Machine-learning estimates for materials that may not exist (not calculations)

At the ML-r²SCAN level, Ag9Te4Mo2I5 [P3m1] shows a static dielectric constant of 9.
At the ML-PBEsol+U level, MnNb2O6 [P42/mnm] shows a static dielectric constant of 66.
At the ML-r²SCAN level, Cu2MgSiSe2S2 [Pmn21] shows a static dielectric constant of 9.
At the ML-r²SCAN level, Ra2LaNbO6 [C2/m] shows a static dielectric constant of 49.
At the ML-r²SCAN level, Ca2Mg2O2TeS [P3m1] shows a static dielectric constant of 12.
According to ML-r²SCAN, SrAs2O6 [P21] has a static dielectric constant of 9.
At the ML-r²SCAN level, InGaO3 [R-3c] shows a static dielectric constant of 15.
At the ML-r2SCAN+U and HSE06 level, Y2V2Si3O12 [I-42d] shows a static dielectric constant of 11.
According to ML-r²SCAN, K2TlH3F6 [R-3m] has a static dielectric constant of 10.
According to ML-r²SCAN, Sr2VN3 [Cmce] has a static dielectric constant of 18.
At the ML-r2SCAN and r2SCAN+rVV10 level, BaBScSe4 [Pnma] shows a static dielectric constant of 15.
According to ML-r2SCAN and r2SCAN+rVV10, Ba2ZrSe2O2 [C2/m] has a static dielectric constant of 20.